Surrogate-model predictions

ML-predicted HSE06 predicts that Fe replacing an Al atom paired with Sr in place of one La atom in rhombohedral LaAlO3 has a defect-pair binding energy for Fe_Al(+2) + Sr_La(-1) → Fe_Al–Sr_La(+1) of 0.4 eV.

ML-HSE06 predicts that the Sr_Si substitutional defect and a single Mg atom replacing Si side by side in β-Si3N4 has a binding energy of the 0 complex of 1.8 eV.

ML-HSE06 gives a complex of C substituting for Zr and interstitial Co in monoclinic ZrO2 [P21/c] a reaction energy gain for C_Zr(-2) + Co_i(+1) → C_Zr–Co_i(-1) of 2.54 eV.

ML-predicted HSE06 predicts that Fe on B's site next to Si on B's site in c-BN has a binding energy for E_F pinned at the valence band's top of -0.76 eV.

ML-HSE06 gives the Nb_Zn-Sc_In pair in crystalline InGaZnO4, with Ga and Zn ordered in rows a binding energy (Fermi level at the valence band's top) of 0.1 eV.

surrogate HSE06 predicts that a nearest-neighbor pair of nitrogen replacing an oxygen atom and a boron atom occupying a zinc site in wurtzite ZnO has a binding energy of the pair in charge state +1 of 0.38 eV.

surrogate HSE06 gives Li at an interstitial site adjacent to the Ge vacancy in rutile GeO2 [P42/mnm] a binding energy (positive if they attract) (v_Ge(0) + Li_i(+1) → v_Ge–Li_i(+1)) of 1.51 eV.

surrogate HSE06 gives the Li_Ga-Co_i pair in zinc-blende GaAs a binding energy (positive if they attract) (Li_Ga(-2) + Co_i(+1) → Li_Ga–Co_i(-1)) of 1 eV.

estimated HSE06 gives the 1NN complex of an interstitial F atom with one Al atom in place of a host W atom in bulk 2H-WS2 a charge-conserving binding energy for Al_W(-3) + F_i(-1) → Al_W–F_i(-4) of -1.2 eV.

ML-estimated HSE06 gives Fe occupying one La site and Be at a site normally held by La side by side in A-type La2O3 a binding energy with the Fermi level at mid-gap of 0.29 eV.

ML-predicted HSE06 predicts that B on Ti's site next to a vacancy of Ti in tetragonal SrTiO3 has a binding energy for B_Ti(-1) + v_Ti(0) → B_Ti–v_Ti(-1) of 0.49 eV.

ML-predicted HSE06 predicts that C-site Ge paired with vanadium in an interstitial position in 3C-carborundum [F-43m] has an Eb (n-type limit, EF = Ec, positive if bound) of 0.26 eV.

ML-estimated HSE06 predicts that the Mo_Al-Te_N complex in wurtzite AlN has a fixed-charge binding energy (q = +3) of -0.6 eV.

ML-estimated HSE06 predicts that C on O's site next to interstitial F in HfO2 [Pca21] has a binding energy (positive if they attract) (Fermi level at the conduction band's bottom) of 0.01 eV.

estimated HSE06 gives a complex of the V_O defect and an interstitial K atom at nearest-neighbour separation in rock-salt MgO a binding energy (positive if they attract) (Fermi level at the conduction band's bottom) of 0.77 eV.

ML-predicted HSE06 gives the 1NN complex of substitutional Sb on the Si site with Pd on the Si sublattice in silicon a Fermi-level-dependent binding energy at mid-gap of 0.28 eV.

estimated HSE06 gives a silver atom occupying a hafnium site paired with a Ti_Hf substitution in Hf0.5Zr0.5O2 in hafnia's polar orthorhombic form, with Hf and Zr in alternate (001) planes a pair binding energy at total charge +2 of 0.26 eV.

estimated HSE06 gives N on Ge's site next to P on Ge's site in germanium an energy released by the reaction N_Ge(-1) + P_Ge(+1) → N_Ge–P_Ge(0) of 1.1 eV.

ML-estimated HSE06 predicts that the silicon vacancy beside arsenic at an oxygen site in sinoite (Si2N2O) has a binding energy (positive if they attract) (between neutral defects) of 5.79 eV.

ML-estimated HSE06 gives Se in place of one O atom beside substitutional I on the O sublattice in wurtzite BeO [P63mc] a binding energy (positive if they attract) (between neutral defects) of 0.66 eV.

surrogate HSE06 predicts that the 1NN complex of interstitial F with substitutional Sr on the Ga site in wurtzite GaN has a binding energy for E_F pinned at the conduction band's bottom of 0.31 eV.

ML-predicted HSE06 gives Ag on Mo's site next to Sr on Mo's site in molybdenite (MoS2) [P63/mmc] a pair binding energy (Ag_Mo(-1) + Sr_Mo(-2) → Ag_Mo–Sr_Mo(-3)) of 0.12 eV.

surrogate HSE06 predicts that a single Lu atom replacing In and interstitial F on neighbouring sites in zinc-blende InP [F-43m] has a binding energy (positive if they attract) (Fermi level at the conduction band's bottom) of 0.38 eV.

ML-predicted HSE06 predicts that the B_Si-Sc_Si pair in quartz (SiO2) [P3221] has a binding energy (attraction positive) for B_Si(0) + Sc_Si(+1) → B_Si–Sc_Si(+1) of 1.56 eV.

ML-estimated HSE06 gives one Hf atom in place of a host Zn atom as a nearest neighbour of one Na atom in an interstitial position in ZnTe [F-43m] a defect-pair binding energy for Hf_Zn(0) + Na_i(+1) → Hf_Zn–Na_i(+1) of 0.23 eV.

estimated HSE06 gives the As_Ge-B_Ge pair in zinc-blende SiGe (an ordered alloy) a binding energy with pair and constituents neutral of 1.34 eV.

surrogate hybrid DFT (HSE06) gives a vanadium interstitial defect next to a boron dopant on a calcium site in alpha-CaF2 a binding energy (positive means attraction) for neutral defects of 2.97 eV.

ML-estimated HSE06 gives Be replacing an Y atom next to a Hf_Y substitution in bixbyite Y2O3 a complex binding energy, Be_Y(0) + Hf_Y(+1) → Be_Y–Hf_Y(+1) of 0.26 eV.

ML-HSE06 gives the 1NN complex of an interstitial Na atom with the C-on-Se substitution in bulk 2H-WSe2 a binding energy with pair and constituents neutral of 1.62 eV.

surrogate HSE06 gives a vacancy on the Si sublattice directly beside the Si monovacancy in HfSiO4 [I41/amd] a fixed-charge binding energy (q = -1) of 1.23 eV.

surrogate HSE06 gives a nearest-neighbor pair of Sb on the Ga site and As replacing a Ga atom in CuAu-I ordered InGaAs2 (an ordered alloy) an association energy for As_Ga(0) + Sb_Ga(+2) + e⁻ → As_Ga–Sb_Ga(+1) of 0.17 eV.

ML-HSE06 predicts that C on Ga's site next to Zr on Ga's site in beta-Ga2O3 has a binding energy (positive if they attract) (C_Ga(+1) + Zr_Ga(+1) → C_Ga–Zr_Ga(+2)) of 0.06 eV.